Properties predicted by machine learning for real and hypothetical materials (not first-principles results).

Calculations on the α-Zn3V2O8(010) surface (from the bulk band edges) with ML-r²SCAN+U yield an ionisation energy of 8.01 eV.
Calculations on YPt5Sn2 (space group #71) with ML-HSE06 yield an estimated band gap of 0.00 eV.
With ML-r2SCAN, we obtain for Ta at infinite dilution in Pt (space group #225) a heat of solution with respect to the pure elemental solute of -3.84 eV.
Calculations on F-terminated diamond(001) with a W overlayer with ML-r2SCAN yield an interface energy of -0.27 J m⁻².